Calculated results with some random noise added

monoclinic HfO2 [P21/c], Mg on Hf's site next to Ta on Hf's site
functional: approximate DFT-HSE06
binding energy of the complex (Mg<sub>Hf</sub>′′ + Ta<sub>Hf</sub><sup>×</sup> → (Mg<sub>Hf</sub>-Ta<sub>Hf</sub>)′′, isolated defects minus complex): 0.12 eV

4H-SiC, complex formed by a substitutional Ga impurity at the Si site and a substitutional Be impurity at the Si site
functional: approximate DFT-HSE06
binding energy of the complex (Be<sub>Si</sub>′′ + Ga<sub>Si</sub>′ → (Be<sub>Si</sub>-Ga<sub>Si</sub>)′′′, isolated defects minus complex): -1.33 eV

wurtzite GaN [P63mc], Si on Ga's site next to Si on Ga's site
functional: approximate DFT-HSE06
binding energy of the complex (Si<sub>Ga</sub><sup>•</sup> + Si<sub>Ga</sub><sup>•</sup> → (Si<sub>Ga</sub>-Si<sub>Ga</sub>)<sup>••</sup>, isolated defects minus complex): -0.81 eV